A fitted model's guesses.

We ran ML-r²SCAN on Be2In3Ga3Sb2H20 (Cmcm, orthorhombic) and found that its elastic constant (C12) is 11 GPa. When Ta3V2O9 (tantalum vanadium oxide) (C2/c, monoclinic) is calculated with ML-r²SCAN+U, the elastic constant (C12) is 119 GPa. We ran ML-r²SCAN+U on ScRhTeO6 (P42nm, tetragonal) and found that its elastic constant (C12) is 196 GPa. When Ag4AuSn (Amm2) is calculated with ML-r²SCAN, the elastic constant (C12) is 83 GPa. We ran ML-r²SCAN on CoMn2S4 (cobalt manganese sulfide) (Fd-3m, cubic) and found that its elastic constant (C12) is 60 GPa. When intermetallic CrRh6Ga (P4/mmm, tetragonal) is calculated with ML-r²SCAN, the elastic constant (C12) is 175 GPa. We ran ML-r²SCAN on Ba3Sc2SO9 (I4/mmm, tetragonal) and found that its elastic constant (C12) is 91 GPa. We ran ML-r²SCAN on intermetallic CuAu3 (I4/mmm, tetragonal) and found that its elastic constant (C12) is 145 GPa. We ran ML-r²SCAN+U on NaLi3Fe(C2O4)3 (C2/c, monoclinic) and found that its elastic constant (C12) is 30 GPa. We ran ML-r²SCAN on Li4Mg(SCN)6 (Pm, monoclinic) and found that its elastic constant (C12) is 12 GPa. When ZrRh2Au (I4/mmm) is calculated with ML-r²SCAN, the elastic constant (C12) is 164 GPa. We ran ML-r²SCAN on Ta3AgN (Cmcm) and found that its elastic constant (C12) is 181 GPa. We ran ML-r²SCAN on Mo2CrGe (molybdenum chromium germanide) (P42/mmc, tetragonal) and found that its elastic constant (C12) is 98 GPa. We ran ML-r²SCAN on CePt3B2 (cerium platinum boride) (P6/mmm, hexagonal) and found that its elastic constant (C12) is 128 GPa. We ran ML-r²SCAN on intermetallic SnCuAu2 (Pmmn, orthorhombic) and found that its elastic constant (C12) is 94 GPa. We ran ML-r²SCAN on GeAlN2 (Cmce, orthorhombic) and found that its elastic constant (C12) is 86 GPa. When LaInGeBi2Au10 (P-3m1) is calculated with ML-r²SCAN, the elastic constant (C12) is 88 GPa. We ran ML-r²SCAN on Rh3AuSn2 (P-3m1) and found that its elastic constant (C12) is 159 GPa. We ran ML-r²SCAN on YbNiSi (ytterbium nickel silicide) (P4/nmm, tetragonal) and found that its elastic constant (C12) is 42 GPa. We ran ML-r²SCAN on Y6AuZn5 (Cmmm) and found that its elastic constant (C12) is 28 GPa. We ran ML-r²SCAN+rVV10 on AgVAs2O6 (P1, triclinic) and found that its elastic constant (C12) is 46 GPa. We ran ML-r²SCAN+rVV10 on Ba3HoO (barium holmium oxide) (Pm-3m, cubic) and found that its elastic constant (C12) is 19 GPa. When BaSr2IrO5 (barium strontium iridium oxide) (Immm, orthorhombic) is calculated with ML-r²SCAN, the elastic constant (C12) is 37 GPa. When CaHf2Ta2NiO11 (C2/m) is calculated with ML-r²SCAN, the elastic constant (C12) is 107 GPa.